A fitted model's guesses for materials that may not exist (not calculations):

CoInAs [Pmn21] / ML-r2SCAN / rms electron group velocity at EF: 4.07 ×10⁵ m/s
orthorhombic LaNi₂Pt₄ [Cmmm, orthorhombic] / ML-r2SCAN / rms electron group velocity at EF: 4.35 ×10⁵ m/s
trigonal Co₁₄IrTi [P-3m1, trigonal] / ML-r2SCAN / rms electron group velocity at EF: 3.14 ×10⁵ m/s
monoclinic C₆Sc₃TiZr₂ [C2/m, monoclinic] / ML-r2SCAN / rms electron group velocity at EF: 5.03 ×10⁵ m/s
orthorhombic Cr₆Mg₅Zr [Cmmm, orthorhombic] / ML-r2SCAN / rms electron group velocity at EF: 3.51 ×10⁵ m/s
monoclinic CoGa₂Ti₈ [C2/m, monoclinic] / ML-r2SCAN / rms electron group velocity at EF: 1.45 ×10⁵ m/s
tetragonal AuInPd₂ [I4/mmm, tetragonal] / ML-r2SCAN / rms electron group velocity at EF: 10.7 ×10⁵ m/s
orthorhombic Ag₇LaMg₁₉ [Pmm2, orthorhombic] / ML-r2SCAN / rms electron group velocity at EF: 5.77 ×10⁵ m/s
trigonal AgCa₆Rh₂ [P-31m, trigonal] / ML-r2SCAN / rms electron group velocity at EF: 4.14 ×10⁵ m/s
hexagonal BGe₆Ni₈Y₆ [P6₃/mmc, hexagonal] / ML-r2SCAN / rms electron group velocity at EF: 2.48 ×10⁵ m/s
Ca3Pd4Ge4 [Pbam] / ML-r2SCAN / rms electron group velocity at EF: 4.81 ×10⁵ m/s
tetragonal AgPd₆Zn₂ [P4₂/mnm, tetragonal] / ML-r2SCAN / rms electron group velocity at EF: 5.07 ×10⁵ m/s
cubic Au₂SSe₃Y₆ [I-43m, cubic] / ML-r2SCAN / rms electron group velocity at EF: 3.00 ×10⁵ m/s
orthorhombic Hf₆ScZr [Amm2, orthorhombic] / ML-r2SCAN / rms electron group velocity at EF: 4.26 ×10⁵ m/s
monoclinic Fe₂MnS₄ [C2/m, monoclinic] / ML-r2SCAN / rms electron group velocity at EF: 1.63 ×10⁵ m/s
rhombohedral Au₄CuLaMg₂ [R-3m, rhombohedral] / ML-r2SCAN / rms electron group velocity at EF: 6.77 ×10⁵ m/s
tetragonal Ge₄La₂Pt₃Ti [P-4m2, tetragonal] / ML-r2SCAN / rms electron group velocity at EF: 4.18 ×10⁵ m/s
Sr5Pd2Sn [I4/mcm] / ML-r2SCAN / rms electron group velocity at EF: 2.83 ×10⁵ m/s
orthorhombic FeGaIr₃Mo₄ [Pmmm, orthorhombic] / ML-r2SCAN / rms electron group velocity at EF: 3.86 ×10⁵ m/s
trigonal Au₈BaLa₇Pt₄ [P31m, trigonal] / ML-r2SCAN / rms electron group velocity at EF: 3.21 ×10⁵ m/s
Hf2ZrMn3NiSnN3 [Cmcm] / ML-r2SCAN / rms electron group velocity at EF: 2.75 ×10⁵ m/s
CaSr2FeSn [P4/mmm] / ML-r2SCAN / rms electron group velocity at EF: 2.69 ×10⁵ m/s
tetragonal MoNi₂Ti [P4/mmm, tetragonal] / ML-r2SCAN / rms electron group velocity at EF: 4.51 ×10⁵ m/s
monoclinic Bi₆NiPd [C2/m, monoclinic] / ML-r2SCAN+rVV10 / rms electron group velocity at EF: 5.08 ×10⁵ m/s
tetragonal Ga₁₀LaScTi [I4/mmm, tetragonal] / ML-r2SCAN / rms electron group velocity at EF: 6.26 ×10⁵ m/s
tetragonal Ag₄Ca [I4/m, tetragonal] / ML-r2SCAN / rms electron group velocity at EF: 9.2 ×10⁵ m/s
tetragonal Al₃FO₂Sr [I-42m, tetragonal] / ML-r2SCAN / rms electron group velocity at EF: 4.05 ×10⁵ m/s
Sr2MgPt [R3m] / ML-r2SCAN+rVV10 / rms electron group velocity at EF: 5.38 ×10⁵ m/s
Ti2CrSi2 [C2/m] / ML-r2SCAN / rms electron group velocity at EF: 1.86 ×10⁵ m/s
tetragonal Mo₄SnW₅ [P4/mmm, tetragonal] / ML-r2SCAN / rms electron group velocity at EF: 4.65 ×10⁵ m/s
TiNi12Ga3 [P4/mmm] / ML-r2SCAN / rms electron group velocity at EF: 2.43 ×10⁵ m/s
In4Ga13Pd2 [P63/mmc] / ML-r2SCAN / rms electron group velocity at EF: 7.40 ×10⁵ m/s